Within ML-r²SCAN, SrYPd2Bi2 [P-3m1] is found to have an electronic density of states at the Fermi level N(E_F) of 0.344 per eV per atom.
Y₂Rh₃Ba [R-3m] was studied in ML-r²SCAN, where its electronic density of states at the Fermi level N(E_F) equals 0.491 per eV per atom.
Within ML-r²SCAN, La₂Ni₂Si [P4/m] is found to have an electronic density of states at the Fermi level N(E_F) of 0.607 per eV per atom.
La₂PtSi₃ [Fmmm] was studied in ML-r²SCAN, where its electronic density of states at the Fermi level N(E_F) equals 0.579 per eV per atom.
Within ML-r²SCAN, Ni₇Ti [Fm-3m] is found to have an electronic density of states at the Fermi level N(E_F) of 0.97 per eV per atom.
Within ML-r²SCAN, YCo₄Pt [P4mm] is found to have an electronic density of states at the Fermi level N(E_F) of 0.81 per eV per atom.
YPd₂GaSi [P4/nmm] was studied in ML-r²SCAN, where its electronic density of states at the Fermi level N(E_F) equals 0.526 per eV per atom.
BaLa₄Y₄ [P-1] was studied in ML-r²SCAN, where its electronic density of states at the Fermi level N(E_F) equals 1.16 per eV per atom.
Within ML-r²SCAN, Ni2Cu5Sn4Sb4 [P-3m1] is found to have an electronic density of states at the Fermi level N(E_F) of 0.365 per eV per atom.
Within ML-r²SCAN, Ca₅Au₄Al [P4/mmm] is found to have an electronic density of states at the Fermi level N(E_F) of 0.596 per eV per atom.
Within ML-r²SCAN+rVV10, Y₆NiTe₅ [C2/m] is found to have an electronic density of states at the Fermi level N(E_F) of 0.245 per eV per atom.
Within ML-r²SCAN, Ba₂AlZn₃Pt₄ [I4/m] is found to have an electronic density of states at the Fermi level N(E_F) of 0.390 per eV per atom.